Output of a DFT surrogate for real and hypothetical materials:

When AgRhGeS₄ (Imma) (for T = 300 K) is calculated with ML-r2SCAN, the isotopically pure lattice thermal conductivity is 5.1 W/(m K). We ran ML-r2SCAN+rVV10 on monolayer ZrNCl on In(001) and found that its unrelaxed work of separation is 0.29 J/m². When HfNi₂Ga/diamond(111) is calculated with ML-r2SCAN with HSE06 band edges (remark: this method failed a lab check), the electron barrier is 4.19 eV. When YRu3O9 (P-3m1) is calculated with ML-HSE06, the estimated band gap is 1.74 eV. We ran ML-HSE06 on Zn₄SnS₆ (C222) and found that its estimated band gap is 2.61 eV. We ran ML-HSE06 on BaSrCaIn₆O₁₂ (P6̄) and found that its estimated band gap is 3.55 eV. When a C interstitial in MgGeO₃ (Cmcm) (growth conditions giving the lowest defect formation energy) is calculated with ML-r2SCAN with HSE06 band edges (remark: further charges may be stable), the formation energy with Fermi level in mid gap is 4.11 eV. When SrLa₃In₄ (P4/mmm) is calculated with ML-r2SCAN, the estimated band gap is 0.00 eV. We ran ML-HSE06 on La replacing Hg in K₂HgSnSe₄ (I4̄2m) (remark: further charges may be stable) and found that its transition level above valence band (+1/0) is 1.96 eV. We ran ML-r2SCAN on Mg₂₅Al₂O₂₈ (C2/m) and found that its bulk modulus is 167 GPa. We ran ML-r2SCAN on cobalt-tantalum-zirconium-copper amorphous alloy (60 at.% Co, 21 at.% Ta, 11 at.% Zr and 8 at.% Cu) (remark: a learned potential made the glass) and found that its density is 10.92 g/cm³. When Cr₃Be₂ (Fddd) is calculated with ML-r2SCAN, the estimated band gap is 0.00 eV.